Approximate values from a learned model for possibly hypothetical materials (not simulated directly).

C11H7AuIN in P-1, no. 2, at a temperature of 300 K by ML-DFT-r2SCAN -> monoisotopic lattice thermal conductivity 1.4 W m⁻¹ K⁻¹
YAgSe2 in Cm, no. 8, temperature: 300 by ML-r2SCAN+D4 -> mean κ_lat at 300 K with no phonon–isotope scattering (r2SCAN phonon BTE) 1.1 W m⁻¹ K⁻¹
K2PdBi2 in Cmcm, no. 63, at a temperature of 300 K by ML-DFT-r2SCAN -> monoisotopic lattice thermal conductivity 0.4 W m⁻¹ K⁻¹
CePF in P4/nmm, no. 129, at a temperature of 300 K by ML-DFT-r2SCAN -> monoisotopic lattice thermal conductivity 7 W m⁻¹ K⁻¹
La2MgZnS5 in Cmc21, at 300 K by ML-DFT-r2SCAN -> monoisotopic lattice thermal conductivity 2.3 W m⁻¹ K⁻¹
Ca3InN3 in P63/m, no. 176, at a temperature of 300 K by ML-DFT-r2SCAN -> monoisotopic lattice thermal conductivity 5 W m⁻¹ K⁻¹
RbK2AsO4 in I-42m by ML-DFT-r2SCAN -> mean κ_lat at 300 K with no phonon–isotope scattering (r2SCAN phonon BTE) 1.1 W m⁻¹ K⁻¹
In2MoPuO8 in Cmmm, no. 65, at a temperature of 300 K by ML-DFT-r2SCAN -> monoisotopic lattice thermal conductivity 9 W m⁻¹ K⁻¹
LiIn3P2SeS in P-3m1, no. 164, at a temperature of 300 K by ML-r2SCAN+rVV10 -> monoisotopic lattice thermal conductivity 8 W m⁻¹ K⁻¹
Sn3GeS4 in R3m, no. 160, at a temperature of 300 K by ML-r2SCAN+rVV10 -> monoisotopic lattice thermal conductivity 1.8 W m⁻¹ K⁻¹
Ga6Bi2As2Pb9S24 in R3, no. 146 by ML-DFT-r2SCAN -> mean κ_lat at 300 K with no phonon–isotope scattering (r2SCAN phonon BTE) 0.4 W m⁻¹ K⁻¹
Pd3As2S8 in P-3m1, at 300 K by ML-r2SCAN+rVV10 -> monoisotopic lattice thermal conductivity 2.4 W m⁻¹ K⁻¹
Cs2SnSb2O6 in P-3m1, at 300 K by ML-DFT-r2SCAN -> monoisotopic lattice thermal conductivity 3 W m⁻¹ K⁻¹
CsRbZrO3 in Pnma, no. 62, temperature: 300 by ML-r2SCAN+rVV10 -> mean κ_lat at 300 K with no phonon–isotope scattering (r2SCAN phonon BTE) 1.6 W m⁻¹ K⁻¹
Na4CdCa3F12 in R-3m, no. 166, at a temperature of 300 K by ML-r2SCAN+U -> monoisotopic lattice thermal conductivity 2.3 W m⁻¹ K⁻¹
Lu12TlAg3O24 in P-1, no. 2, at a temperature of 300 K by ML-DFT-r2SCAN -> monoisotopic lattice thermal conductivity 5 W m⁻¹ K⁻¹
Rb2Te in Fm-3m, at 300 K by ML-r2SCAN+rVV10 -> monoisotopic lattice thermal conductivity 1.9 W m⁻¹ K⁻¹
Hf2MnSiNiPtO12 in P-1, no. 2, at a temperature of 300 K by ML-r2SCAN+U -> monoisotopic lattice thermal conductivity 8 W m⁻¹ K⁻¹
Mn14V2Cr7InO48 in C2221, no. 20, at a temperature of 300 K by ML-r2SCAN+rVV10 -> monoisotopic lattice thermal conductivity 12 W m⁻¹ K⁻¹
Mg3O2S in R3m, no. 160, at a temperature of 300 K by ML-DFT-r2SCAN -> monoisotopic lattice thermal conductivity 20 W m⁻¹ K⁻¹
BaTi6O12 in I4/m, at 300 K by ML-r2SCAN+U -> monoisotopic lattice thermal conductivity 2.9 W m⁻¹ K⁻¹
ZnCd3HgTe2Se3 in P-1, at 300 K by ML-r2SCAN+rVV10 -> monoisotopic lattice thermal conductivity 0.9 W m⁻¹ K⁻¹
CaIn2Te4 in I-4, no. 82, at a temperature of 300 K by ML-DFT-r2SCAN -> monoisotopic lattice thermal conductivity 0.7 W m⁻¹ K⁻¹
CdZnSe2 in P-4m2, no. 115, temperature: 300 by ML-DFT-r2SCAN -> mean κ_lat at 300 K with no phonon–isotope scattering (r2SCAN phonon BTE) 7 W m⁻¹ K⁻¹
Fr2K4Co2O5 in P42/mnm, no. 136, at a temperature of 300 K by ML-r2SCAN+rVV10 -> monoisotopic lattice thermal conductivity 0.8 W m⁻¹ K⁻¹
Sr3Ca3Sn4Se7O7 in I4/mmm, no. 139 by ML-DFT-r2SCAN -> mean κ_lat at 300 K with no phonon–isotope scattering (r2SCAN phonon BTE) 2.2 W m⁻¹ K⁻¹
Ca2Co2O5 in C2/m, no. 12, at a temperature of 300 K by ML-DFT-r2SCAN -> monoisotopic lattice thermal conductivity 5 W m⁻¹ K⁻¹
Hg6InSb4I3 in I41/amd, temperature: 300 by ML-r2SCAN+rVV10 -> mean κ_lat at 300 K with no phonon–isotope scattering (r2SCAN phonon BTE) 0.4 W m⁻¹ K⁻¹
CsLi2NdAs2 in P-3m1, no. 164, temperature: 300 by ML-DFT-r2SCAN -> mean κ_lat at 300 K with no phonon–isotope scattering (r2SCAN phonon BTE) 2.5 W m⁻¹ K⁻¹
C14H10Li2O6 in P21/c, no. 14, at a temperature of 300 K by ML-DFT-r2SCAN -> monoisotopic lattice thermal conductivity 1.9 W m⁻¹ K⁻¹
LiN(OH)4 in Pbca, no. 61, at a temperature of 300 K by ML-DFT-r2SCAN -> monoisotopic lattice thermal conductivity 1.6 W m⁻¹ K⁻¹
Ag2SiTe3 in C2/m, no. 12 by ML-DFT-r2SCAN -> mean κ_lat at 300 K with no phonon–isotope scattering (r2SCAN phonon BTE) 0.5 W m⁻¹ K⁻¹